Q: What does ML-r²SCAN shifted to the HSE06 gap give for rhombohedral InLi$_{2}$CsCl$_{6}$ (space group R3, No. 146)?
A: The n$_{c}$(589 nm) is 1.73.

Q: What does ML-r²SCAN shifted to the HSE06 gap give for rhombohedral RuY$_{3}$RbO$_{6}$ (space group R$\bar{3}$c, No. 167)?
A: The n$_{c}$(589 nm) is 2.19.

Task: estimate the ML-r²SCAN+rVV10 shifted to the HSE06 gap result for rhombohedral Mg$_{2}$LaNaS$_{4}$ (space group R$\bar{3}$m, No. 166).
Answer: n$_{c}$(589 nm) 2.27

Q: What does ML-r²SCAN shifted to the HSE06 gap give for orthorhombic BeYKS$_{3}$ (space group Cmcm, No. 63)?
A: The n$_{c}$(589 nm) is 2.21.